Machine-learning estimates, not calculations

When Xe(110) [Fm3̄m] with a BaPd(010) [Cmcm] overlayer is calculated with surrogate r2SCAN+rVV10 (remark: this method failed a lab check: work of separation), the work per unit area to separate the interface into two free surfaces is 0.1 J m-2.
When Imma Zn2SnO4(010) [spinel (110)] on Pnma BaCeO3(001) is calculated with surrogate r2SCAN+rVV10, the work per unit area to separate the interface into two free surfaces is 1.8 J m-2.
We ran surrogate r2SCAN+rVV10 on W(110) [Im3̄m] with a Fe₃C(010) [Pnma] overlayer and found that its work per unit area to separate the interface into two free surfaces is 5.6 J m-2.
When P63/mmc Mo2GaC(0001) on Cmcm HfSi2(010) is calculated with surrogate r2SCAN+rVV10, the work per unit area to separate the interface into two free surfaces is 5.2 J m-2.
When KBr(100) [Fm3̄m] with a La₂O₃(0001) [P3̄m1] overlayer is calculated with surrogate r2SCAN+rVV10, the work per unit area to separate the interface into two free surfaces is 0.3 J m-2.
We ran surrogate r2SCAN+rVV10 on PtCoO₂(0001) [R3̄m] with a Ti₆O(0001) [P3̄1c] overlayer and found that its work per unit area to separate the interface into two free surfaces is 8.5 J m-2.
We ran surrogate r2SCAN+rVV10 on MgAu(110) [Pm3̄m] with a Ga(100) [Cmce] overlayer and found that its work per unit area to separate the interface into two free surfaces is 1.6 J m-2.
When AgAlS₂(101) [I4̄2d] with an Ir₂P(100) [Fm3̄m] overlayer is calculated with surrogate r2SCAN+rVV10 (remark: this method failed a lab check: work of separation), the work per unit area to separate the interface into two free surfaces is 2.3 J m-2.
When Cmcm YGe3(010) on Pm-3m ScPd3(100) is calculated with surrogate r2SCAN+rVV10, the work per unit area to separate the interface into two free surfaces is 3.9 J m-2.
When MoB₂(101̄1) [R3̄m] with an YGe₃(001) [Cmcm] overlayer is calculated with surrogate r2SCAN+rVV10, the work per unit area to separate the interface into two free surfaces is 3.3 J m-2.
We ran surrogate r2SCAN+rVV10 on P-4m2 AlGaAs2(112) [zincblende (110)] on Pm-3m SrTiO3(110) and found that its work per unit area to separate the interface into two free surfaces is 1.4 J m-2.
We ran surrogate r2SCAN+rVV10 on Pm-3m Sc3InN(110) on Pna21 ZnCl2(010) (remark: this method failed a lab check: work of separation) and found that its work per unit area to separate the interface into two free surfaces is 1.8 J m-2.
We ran surrogate r2SCAN+rVV10 on WN(101̄0) [P6̄m2] with a CuAl(112̄) [C2/m] overlayer and found that its work per unit area to separate the interface into two free surfaces is 1.7 J m-2.
We ran surrogate r2SCAN+rVV10 on CsS(011) [Immm] with a Tm(0001) [P6₃/mmc] overlayer (remark: this method failed a lab check: work of separation) and found that its work per unit area to separate the interface into two free surfaces is 1.3 J m-2.
When In(001) [I4/mmm] with a TmMg(100) [Pm3̄m] overlayer is calculated with surrogate r2SCAN+rVV10, the work per unit area to separate the interface into two free surfaces is 2.4 J m-2.
When Zr(0001) [P6₃/mmc] with a Cu₂SnTe₃(010) [Imm2] overlayer is calculated with surrogate r2SCAN+rVV10, the work per unit area to separate the interface into two free surfaces is 2.4 J m-2.
We ran surrogate r2SCAN+rVV10 on Na(110) [Im3̄m] with a Ti₃InN(100) [Pm3̄m] overlayer and found that its work per unit area to separate the interface into two free surfaces is 1 J m-2.
When ZrTe(101̄0) [P6̄m2] with a ThRh₃(100) [Pm3̄m] overlayer is calculated with surrogate r2SCAN+rVV10, the work per unit area to separate the interface into two free surfaces is 2.5 J m-2.
We ran surrogate r2SCAN+rVV10 on Cmcm ZrSi2(010) on P63/mmc Ti3AlC2(0001) and found that its work per unit area to separate the interface into two free surfaces is 5.2 J m-2.
We ran surrogate r2SCAN+rVV10 on CrSBr(001) [Pmmn] with a Co₂FeAl(110) [Fm3̄m] overlayer (remark: this method failed a lab check: work of separation) and found that its work per unit area to separate the interface into two free surfaces is 0.3 J m-2.
When YCu₅(101̄0) [P6/mmm] with a Ta₃B₂(100) [P4/mbm] overlayer is calculated with surrogate r2SCAN+rVV10, the work per unit area to separate the interface into two free surfaces is 3.4 J m-2.
When Fm-3m NiSi2(111) on Fd-3m Si(111) is calculated with surrogate r2SCAN+rVV10 (remark: this method failed a lab check: work of separation), the work per unit area to separate the interface into two free surfaces is 2.8 J m-2.
We ran surrogate r2SCAN+rVV10 on Pbam Bi2Al4O9(010) on P21/c LaTaO4(001) and found that its work per unit area to separate the interface into two free surfaces is 1 J m-2.
When Fd-3m Ti2C(100) on Fm-3m CaTe(100) is calculated with surrogate r2SCAN+rVV10 (remark: this method failed a lab check: work of separation), the work per unit area to separate the interface into two free surfaces is 1 J m-2.